Neither calculated nor measured, every value below is a machine-learned model's estimate of what the named method would find. Some random noise has been added.

Question: For the first-neighbour pair formed by a single Sb atom replacing O and an interstitial Hf atom in θ-Al2O3, what is the neutral binding energy (referenced to the two isolated neutral defects, positive if pairing is favoured) in ML-HSE06? Answer: 4.8 eV.
According to ML-HSE06, the pair binding strength (energy by which the neutral pair lies below its separate neutral constituents) for an extra Ru atom on the monolayer paired with an added Cr atom on top of the layer at nearest-neighbour distance in monolayer WS2 equals 2.1 eV.
For reference, the ML-HSE06 binding energy (separated minus paired, all defects neutral) for one La atom in place of a host Si atom in the first coordination shell of a vacant Si site in SiC (P63mc) is about 1.71 eV.
Within the ML-HSE06 approximation, the defect binding energy (pair and separate parts all uncharged, positive means bound) for the Sb-on-As substitution and the As monovacancy on neighbouring sites in In0.5Ga0.5As, with In and Ga in alternate (001) planes (the real alloy is mostly random) takes the value about 0.60 eV.
Based on ML-HSE06, the pair dissociation energy (energy needed to split the neutral pair into isolated neutral defects) for P occupying one Ge site with Pt at an interstitial site as its nearest neighbour in quartz-type GeO2 is estimated at 1.9 eV.
Going by ML-HSE06, the neutral-pair binding energy (positive when the pair is more stable than its separate neutral parts) for the nearest-neighbour pair of Cr on the W sublattice and Ru occupying one W site in monolayer WSe2 should be 1.1 eV.
Applied to the first-neighbour pair formed by substitutional Ag on the Zr site and H at a site normally held by O in ZrO2 (P21/c), ML-HSE06 gives the complex binding energy (sum of the two neutral formation energies minus that of the neutral pair) as 2.0 eV.
The value we adopt for the ML-HSE06 pairwise binding energy of the Ta interstitial paired with the Hf interstitial at nearest-neighbour distance in WS2 (P63/mmc) (remark: all defects neutral) is 3.0 eV.
With exchange and correlation described by ML-HSE06, the binding energy for substitutional F on the O site paired with Ca at a site normally held by Zn at nearest-neighbour distance in wurtzite ZnO (remark: all defects neutral) is 0.72 eV.
At the ML-HSE06 level, the neutral complex binding energy for a single F atom replacing S directly beside Ni substituting for Zn in ZnS (F-43m) is 1.2 eV.
In this work, the binding energy for the vanadium-on-W substitution and a vacancy on the S sublattice on neighbouring sites in monolayer WS2 (remark: all defects neutral) at the ML-HSE06 level is about 0.6 eV.
For Mg substituting for La immediately neighbouring Br occupying one O site in La2O3, the defect-pair binding energy (all species neutral, positive for attraction) expected from ML-HSE06 is 4.4 eV.
Here the defect-pair binding energy (all species neutral, positive for attraction) for one Ti atom in an interstitial position next to a single Ru interstitial in Si2N2O is given by ML-HSE06 as 2.78 eV.
ML-HSE06 predicts the defect-pair binding energy (all species neutral, positive for attraction) for the nearest-neighbour pair of the Te-on-O substitution and an extra C atom between lattice sites in zircon, ZrSiO4 to be about 1.55 eV.
The ML-HSE06 number for the neutral complex binding energy of Sc at an interstitial site with Nb substituting for Ti as its nearest neighbour in TiO2 (I41/amd) is about 0.0 eV.
